Compound & Theory & Remark & Threshold voltage shift [V] \\
\hline
amorphous SiO$_2$–HfO$_2$ dielectric stack whose Al–Ho–O interlayer contains 10.9×10¹⁴ cations per square centimetre (50% Al and 50% Ho) & ML-r2SCAN & a learned potential made the glass; this method failed a lab check; the HfO2 is largely crystalline & -0.152 \\
amorphous SiO2/HfO2 with an oxide layer of 75% Pa and 25% B & ML-r2SCAN & a learned potential made the glass; this method failed a lab check; the HfO2 is largely crystalline & -0.235 \\
amorphous SiO$_2$/HfO$_2$ with a mixed-oxide dipole layer (50% Sm, 50% Te) & ML-r2SCAN & a learned potential made the glass; this method failed a lab check; the HfO2 is largely crystalline & -0.532 \\
amorphous SiO2/HfO2 with an oxide layer of 50% B and 50% Ra & ML-r2SCAN & a learned potential made the glass; this method failed a lab check; the HfO2 is largely crystalline & -0.931 \\
amorphous SiO$_2$/HfO$_2$ with a mixed-oxide dipole layer (75% Y, 25% Te) & ML-r2SCAN & a learned potential made the glass; this method failed a lab check; the HfO2 is largely crystalline & -0.432 \\
amorphous SiO$_2$/HfO$_2$ with a mixed-oxide dipole layer (75% Ta, 25% C) & ML-r2SCAN & a learned potential made the glass; this method failed a lab check; the HfO2 is largely crystalline & -0.316 \\
amorphous SiO2/HfO2 with an oxide layer of 75% Pm and 25% Y & ML-r2SCAN & a learned potential made the glass; this method failed a lab check; the HfO2 is largely crystalline & -0.521 \\
amorphous SiO2/HfO2 with an oxide layer of 50% Ce and 50% W & ML-r2SCAN & a learned potential made the glass; this method failed a lab check; the HfO2 is largely crystalline & -0.474 \\